Surrogate-model predictions

We ran estimated HSE06 on a defect pair of C-site Sn and a F interstitial defect in 4H-SiC (space group P63mc) (remark: shallow levels aren't counted) and found that its (0/-1) acceptor level above the valence band is 1.37 eV.
When Al on Hf's site next to interstitial F in HfO2 (space group Pca21) is calculated with surrogate HSE06, the Eb ((Al_Hf–F_i)^{0} from Al_Hf^{0} + F_i^{0}, positive means attraction) is 1.5 eV.
When a defect pair of a substitutional Be atom and a F interstitial defect in diamond cubic Si (space group Fd-3m) is calculated with ML-estimated HSE06, the Eb (EF at midgap, positive means attraction) is 1.65 eV.